ML estimates (not calculations):

Calculations on the (101) LaPtZn surface (Pnma) with ML-r²SCAN yield an adsorption energy of N by r2SCAN of -1.08 eV.
With ML-RPBE, we obtain for the (10-10) surface of NaCaP (P-62m) an adsorption energy of CH3 by RPBE of 0.90 eV.
With ML-RPBE, we obtain for the (011) Rh2Al2Bi surface (Pmmn) an adsorption energy of H by RPBE of -0.19 eV.
With an ML model of the study of adsorption in HSE06 (starting from r²SCAN's structures), we obtain for the (110) Zr3U5B2N10 surface (Cmm2) an adsorption energy of NH3 by HSE06 of -1.02 eV.
With ML-RPBE, we obtain for the (110) Fe3Ir5NiGe3 surface (Pmn21) an adsorption energy of OH by RPBE of 0.08 eV.
Calculations on the (110) CaZn2Al5 surface (Immm) with ML-BEEF-vdW, on RPBE's structures yield an adsorption energy of O by BEEF-vdW of -1.83 eV.
With an ML model of the study of adsorption in HSE06+D4 (starting from r²SCAN's structures), we obtain for the (311) TmHf5 surface (Cmcm) an adsorption energy of OH by HSE06+D4 of -2.77 eV.
Calculations on the (10-12) Ca3RuN3 surface (P63/m) with ML-BEEF-vdW, on RPBE's structures yield an adsorption energy of H by BEEF-vdW of -0.82 eV.
With ML-r²SCAN, we obtain for the (201) Sr2RuIrSi2 surface (P-4m2) an adsorption energy of NH3 by r2SCAN of -1.09 eV.
With ML-r²SCAN, we obtain for the (010) TbTa2Be6Ga4Ir3 surface (Pm) an adsorption energy of F by r2SCAN of -2.48 eV.
Calculations on the (101) CaNiGe surface (Pnma) with an ML model of the study of adsorption in HSE06+D4 (starting from r²SCAN's structures) yield an adsorption energy of OH by HSE06+D4 of -1.67 eV.
Calculations on the (11-21) TiNiGe surface (P-62m) with ML-r²SCAN yield an adsorption energy of CO by r2SCAN of -2.14 eV.